Estimates for ideal, clean interfaces

We ran surrogate r2SCAN+rVV10 on the rhombohedral NaYS2(10-14)/orthorhombic SrSnO3(010) interface and found that its W_sep is 2.08 J/m^2. We ran surrogate r2SCAN+rVV10 on the cubic LaMg2(111)/trigonal Ta2C(0001) interface and found that its W_sep is 3.18 J/m^2. We ran surrogate r2SCAN+rVV10 on the cubic Sc2O3(100)/tetragonal RuIn3(001) interface and found that its W_sep is 1.59 J/m^2. We ran surrogate r2SCAN+rVV10 on the tetragonal Nb3Si(100)/orthorhombic Hf3AlN(021) interface and found that its W_sep is 3.98 J/m^2.